Learned estimates of DFT results for materials that may not exist (not simulated directly).

formula & space group & functional & minimum unscreened plasma frequency [eV] \\
\hline
tetragonal AlGa5Te & P4/mmm & ML-DFT (r2SCAN) & 6.92 \\
CaYNiAu & Amm2 & ML-DFT (r2SCAN) & 3.27 \\
monoclinic C4CuIn3 & C2/m & ML-DFT (r2SCAN) & 2.71 \\
monoclinic Ir35Rh5ScTi7 & Cm & ML-DFT (r2SCAN) & 2.88 \\
orthorhombic Bi10Eu2GeS5Te & Amm2 & ML-r2SCAN+rVV10 & 0.63 \\
NdScBi & P4/nmm & ML-r2SCAN+rVV10 & 1.79 \\
tetragonal BiC & I4/mmm & ML-r2SCAN+rVV10 & 3.54 \\
tetragonal FeMnSi2Y & I-4m2 & ML-DFT (r2SCAN) & 2.41 \\